Task: estimate the ML-HSE06+SOC result for an InP/ZnxMg1−xTe (x = 0.375) heterostructure (substrate: GaAs(110)) (remark: this method failed a lab check).
Answer: conduction-band edge of Zn0.375Mg0.625Te above that of InP 0.46 eV

Task: estimate the ML-HSE06+SOC result for an InAs/In0.875Al0.125As0.5625Sb0.4375 heterostructure (substrate: GaSb(001)) (remark: this method failed a lab check).
Answer: valence-band edge of InAs above that of In0.875Al0.125As0.5625Sb0.4375 -0.36 eV